Estimates, from a fitted model

For each compound: ML-estimated band gap energy [eV]; ML-estimated formation enthalpy [eV/atom]; ML-estimated shear modulus [gigapascals]; ML-estimated zero-frequency dielectric constant; ML-estimated atomic volume [Å^3]
Cu2.5Zn0.5SbS4, 1.16, -0.37, 27.5, 13.1, 19.93
Cd0.2Hg0.8S, 1.17, -0.33, 15.9, 17.7, 25.1
FeTe0.93S0.07, 0.54, -0.16, 20.7, 19.2, 21.1
Bi1 O3 S3 Y3, 1.83, -2.6, 38.2, 31.7, 18.58
Ag1 As1 S3 Zn1, 2.12, -0.41, 18.5, 12.3, 20.9
cubic Mg0.8Sn0.2O [Fm-3m, no. 225], 3.82, -2.7, 79, 15.8, 11.17
Zn0.8Mn0.2O, 3.12, -1.9, 39.9, 8.7, 12.32
LaZnAs0.7Sb0.3O, 1.17, -2.0, 38.5, 24.5, 19.62
Li0.91GaCu0.09O2, 3.10, -2.2, 49.6, 8.7, 10.64
Ge3 Li2 Ni1 S8, 2.20, -0.70, 18.4, 8.8, 20.5
Sr2FeOsO6, 1.14, -2.3, 66, 26.2, 12.23
Rb4 Se3, 1.73, -1.1, 7.7, 7.6, 37.7
Zn3BN3, 2.44, -0.43, 52, 10.4, 11.73
KBi0.08Y0.92S2, 3.33, -2.1, 28.9, 11.6, 25.8
Al1 Er4 S9 Y1, 2.61, -2.2, 35.4, 15.6, 21.7
Sn0.99Si0.01S2, 2.21, -0.52, 20.6, 13.3, 22.8
CsPbBr0.79Cl2.21, 2.76, -1.6, 8.3, 26.1, 35.8
Mg0.25Ba0.75Mn2Sb2, 0.38, -0.55, 21.8, 22.0, 27.4
LiGa0.38In0.62Te2, 1.78, -0.70, 11.9, 9.5, 30.8
Ba1 Cs2 Ge3 Se8, 2.28, -1.0, 9.4, 9.5, 32.4
Nd1 P3 Zn3, 0.50, -0.74, 44.3, 21.2, 20.0
Ga2 S3 Se4 Tl3 V1, 1.43, -0.66, 12.2, 17.6, 26.3
monoclinic Al3 Cu1 K2 Se6 [C2/c, no. 15], 2.55, -1.2, 14.0, 8.4, 26.3
Cr0.05V0.95O2, 0.72, -2.5, 70, 24.5, 10.45